Output of a DFT surrogate for known or invented materials (not calculations)

formula	space group	functional	sunlight absorbed by an opaque piece [%]
ZnAgNb	I4/mmm, tetragonal	ML-r²SCAN	37.0